Estimates, from a fitted model

# ML-estimated Young's modulus [GPa]
C3Sn | 279
Ni0.3Cu0.7 | 159
Ti0.92W0.08C | 475
Ba0.92Ni4Sb10.18Sn1.82 | 107
B2CaTl2O7 | 99
YSi5.6Sn0.1 | 125
HfNbTaTiScC5 (Fm-3m) | 442
Hf0.18Ta0.82C0.94 | 502
Si0.98Ge0.02C | 437
monoclinic BiP3H6N (C2/c) | 26.3
Ta0.34Fe0.66 | 281
Mo2Rh | 266
cubic AgCdCrSe3 (F-43m) | 52
Fe2O | 120
Zr5Ag | 101
CuFeInTe3 | 48.4